Surrogate-model predictions

cubic Cu3Au(111)/bcc W(110) stack by ML-predicted r2SCAN+rVV10 → work of separation W_sep 3.99 J/m²
cubic Mo3Ga(100)/tetragonal Mn2Au(001) stack by ML-predicted r2SCAN+rVV10 → work of separation W_sep 3.85 J/m²
NaTl-type LiGa(110)/tetragonal Sn(110) stack by ML-predicted r2SCAN+rVV10 → work of separation W_sep 1.17 J/m²
trigonal PtS2(0001)/tetragonal MgF2(100) stack by ML-predicted r2SCAN+rVV10 → work of separation W_sep 0.24 J/m²